Estimates for ideal, clean interfaces

cubic Ge(110) on orthorhombic FeSe₂(010) / ML-estimated r2SCAN+rVV10 / work of separation W_sep 1.19 J m⁻²
cubic ScAl₃(110) on rhombohedral Ni₃Se₂(112̄0) / ML-estimated r2SCAN+rVV10 / work of separation W_sep 3.62 J m⁻²
cubic SnF₃(111) on trigonal Mg₃Sb₂(0001) / ML-estimated r2SCAN+rVV10 / work of separation W_sep 1.17 J m⁻²
tetragonal PaAs₂(001) on trigonal BaMg₂Sb₂(0001) / ML-estimated r2SCAN+rVV10 (remark: this method failed a lab check: work of separation) / work of separation W_sep 0.91 J m⁻²
orthorhombic PtSi(100) on orthorhombic Fe₃Al₂Si₄(001) / ML-estimated r2SCAN+rVV10 / work of separation W_sep 3.86 J m⁻²
orthorhombic Gd₃GaO₆(110) on rhombohedral ZnTiO₃(101̄4) / ML-estimated r2SCAN+rVV10 / work of separation W_sep 1.4 J m⁻²
hexagonal Hf₃Al₃C₅(0001) on trigonal HfSe₂(0001) / ML-estimated r2SCAN+rVV10 (remark: this method failed a lab check: work of separation) / work of separation W_sep 1.33 J m⁻²
cubic YMg(110) on rhombohedral Y₆WO₁₂(011̄2) / ML-estimated r2SCAN+rVV10 (remark: this method failed a lab check: work of separation) / work of separation W_sep 1.88 J m⁻²
hexagonal Be(0001) on hexagonal TiB₂(101̄1) / ML-estimated r2SCAN+rVV10 / work of separation W_sep 3.45 J m⁻²
film of Na(110) on GeO₂(0001) (quartz type) / ML-estimated r2SCAN+rVV10 (remark: this method failed a lab check: a work of adhesion's change between two substrates) / work of separation W_sep 0.77 J m⁻²
cubic YRh₂(110) on monoclinic Ta₆S(101̄) / ML-estimated r2SCAN+rVV10 / work of separation W_sep 4.43 J m⁻²
F-43m CdSe(110) on R-3c Ga2O3(0001) / ML-estimated r2SCAN+rVV10 / work of separation W_sep 0.71 J m⁻²
rhombohedral Zr₃O(101̄1) on cubic ScRh₃(100) / ML-estimated r2SCAN+rVV10 / work of separation W_sep 4.87 J m⁻²
film of Ta(110) on Mo-terminated CuAl2-structured Mo₂B(001) / ML-estimated r2SCAN+rVV10 (remark: this method has passed no lab check, and failed one on pairs that react) / work of separation W_sep 5.55 J m⁻²
cubic Mg₃NF₃(100) on cubic NbRuSb(110) / ML-estimated r2SCAN+rVV10 / work of separation W_sep 1.02 J m⁻²
tetragonal InPS₄(100) on tetragonal BaHI(001) / ML-estimated r2SCAN+rVV10 / work of separation W_sep 0.2 J m⁻²
orthorhombic Y₃Ge₅(001) on cubic SrTiO₃(100) / ML-estimated r2SCAN+rVV10 (remark: this method failed a lab check: work of separation) / work of separation W_sep 1.13 J m⁻²
cubic NbO(100) on cubic Ti₃AlC(110) / ML-estimated r2SCAN+rVV10 / work of separation W_sep 4.58 J m⁻²
orthorhombic SrSi₆N₈(110) on trigonal MgCl₂(0001) / ML-estimated r2SCAN+rVV10 / work of separation W_sep 0.15 J m⁻²
tetragonal GeO₂(110) on hexagonal CuScO₂(112̄2) / ML-estimated r2SCAN+rVV10 / work of separation W_sep 1.56 J m⁻²
cubic Co₂MnSi(110) on hexagonal PtSn(101̄1) / ML-estimated r2SCAN+rVV10 / work of separation W_sep 2.89 J m⁻²
tetragonal SrHBr(001) on tetragonal NdOCl(001) / ML-estimated r2SCAN+rVV10 / work of separation W_sep 0.56 J m⁻²
film of Sr(001) on rhenium diboride-structured ReB₂(101̄0) / ML-estimated r2SCAN+rVV10 (remark: this method has passed no lab check, and failed one on pairs that react) / work of separation W_sep 2.35 J m⁻²
rhombohedral Zr₃O(0001) on cubic NbIr₃(111) / ML-estimated r2SCAN+rVV10 / work of separation W_sep 5.34 J m⁻²